Values estimated by a neural network for possibly hypothetical materials:

monoclinic GaAlScN3 [#4]
functional: ML-r2SCAN
electron mass parallel to the c-axis: 0.81 m₀

Na2TiBr6 [P-31m]
functional: ML-r2SCAN+rVV10
electron mass parallel to the c-axis: 7.3 m₀